# Output of a DFT surrogate for materials that may not exist

ML-r2SCAN+rVV10 gives Cr2Ni4Se7S (Fm-3m) a universal elastic anisotropy (A_U) of 0.090.
ML-r2SCAN gives BaSrGeO4 (I4mm) a universal elastic anisotropy (A_U) of 0.47.
ML-r2SCAN predicts that Sc3SbO3 (C2/m) has a universal elastic anisotropy (A_U) of 0.56.
ML-r2SCAN+rVV10 predicts that C4H6N8O8 (P21) has a universal elastic anisotropy (A_U) of 1.83.
ML-r2SCAN predicts that Ba2Pt3RhAl4 (P-4m2) has a universal elastic anisotropy (A_U) of 0.50.
ML-r2SCAN+rVV10 gives ZnIn4As4S (R3m) a universal elastic anisotropy (A_U) of 0.65.
ML-r2SCAN predicts that AgSc(SO4)2 (C2/m) has a universal elastic anisotropy (A_U) of 3.1.
ML-r2SCAN predicts that Ir2PbF8 (Pnma) has a universal elastic anisotropy (A_U) of 1.07.
ML-r2SCAN gives Pd3Pt3Sn2 (Pmmm) a universal elastic anisotropy (A_U) of 0.214.
ML-r2SCAN+rVV10 gives LaGe2Bi8Pd4Au (Pm) a universal elastic anisotropy (A_U) of 0.77.
ML-r2SCAN gives La3InRhPt2Zn2 (Amm2) a universal elastic anisotropy (A_U) of 0.43.
ML-r2SCAN predicts that ScAl2 (Fd-3m) has a universal elastic anisotropy (A_U) of 0.0264.
ML-r2SCAN+rVV10 predicts that C8H18Re2I2N2 (P21/c) has a universal elastic anisotropy (A_U) of 1.56.
ML-r2SCAN+U gives WNb2O6 (P42/mnm) a universal elastic anisotropy (A_U) of 2.72.
ML-r2SCAN+U gives VPO4·H2O (C2/c) a universal elastic anisotropy (A_U) of 1.25.
ML-r2SCAN gives Hf4PtAuC2 (C2/m) a universal elastic anisotropy (A_U) of 0.54.
ML-r2SCAN predicts that BaTiTeO6 (P-31c) has a universal elastic anisotropy (A_U) of 1.26.
ML-r2SCAN predicts that Rb4ThMo4O16 (C2/c) has a universal elastic anisotropy (A_U) of 0.90.
ML-r2SCAN gives Au6PtGa (Pm-3m) a universal elastic anisotropy (A_U) of 1.19.
ML-r2SCAN+rVV10 predicts that SrGaSb (P1) has a universal elastic anisotropy (A_U) of 1.00.
ML-r2SCAN gives NiCo2PN (Cmcm) a universal elastic anisotropy (A_U) of 0.31.
ML-r2SCAN gives Sr6AlSi2 (Immm) a universal elastic anisotropy (A_U) of 0.46.
ML-r2SCAN gives VSb(SO3)4 (P21/c) a universal elastic anisotropy (A_U) of 1.88.
ML-r2SCAN predicts that CaLa2CoSn (P4/mmm) has a universal elastic anisotropy (A_U) of 0.174.